Estimates for ideal, clean interfaces

compound; method; remark; result
orthorhombic YSi (001)/1T-PtTe2 (0001) stack; surrogate r2SCAN+rVV10; -; work of interfacial separation 1.04 J m⁻²
monoclinic TaAs2 (20-1)/bcc Li (110) stack; surrogate r2SCAN+rVV10; -; work of interfacial separation 2.17 J m⁻²
fcc Ag (111)/hexagonal Cd (0001) stack; surrogate r2SCAN+rVV10; -; work of interfacial separation 1.83 J m⁻²
orthorhombic Zr3AlN (010)/rhombohedral SrCN2 (01-12) stack; surrogate r2SCAN+rVV10; this method failed a lab check: work of separation; work of interfacial separation 1.19 J m⁻²
R-3m Y2C(10-14) on R-3c PrAlO3(10-14); surrogate r2SCAN+rVV10; this method failed a lab check: work of separation; work of interfacial separation 1.5 J m⁻²
Sr (001) in contact with ilmenite-structured ZnTiO3 (10−14); surrogate r2SCAN+rVV10; this method failed a lab check: a work of adhesion's change between two substrates; work of separation (WoS) 1.49 J m⁻²
Fddd TiGe2(010) on Fm-3m KF(100); surrogate r2SCAN+rVV10; this method failed a lab check: work of separation; work of interfacial separation 0.34 J m⁻²
Au (111) in contact with Al-terminated aluminium diboride-structured AlB2 (0001); surrogate r2SCAN+rVV10; this method has passed no lab check, and failed one on pairs that react; work of separation (WoS) 3.05 J m⁻²
tetragonal Cu2HgSiTe4 (001)/orthorhombic RuP2 (101) stack; surrogate r2SCAN+rVV10; -; work of interfacial separation 1.22 J m⁻²
orthorhombic BaZnOS (010)/monoclinic Y2SiO5 (11-1) stack; surrogate r2SCAN+rVV10; -; work of interfacial separation 0.7 J m⁻²
trigonal Ag2F (01-11)/monoclinic B4C (010) stack; surrogate r2SCAN+rVV10; this method failed a lab check: work of separation; work of interfacial separation 3.23 J m⁻²
perovskite GdScO3 (100)/scheelite-type SrZnF4 (112) stack; surrogate r2SCAN+rVV10; -; work of interfacial separation 1.63 J m⁻²